## YSn3 on ZnSe(001)
ML-r2SCAN with HSE06 band edges results
remark: this method failed a lab check
electron barrier: 0.58 eV

## InAlP2(110) contacted by Mo2B
ML-r2SCAN with HSE06 band edges results
remark: this method failed a lab check
electron barrier: 0.91 eV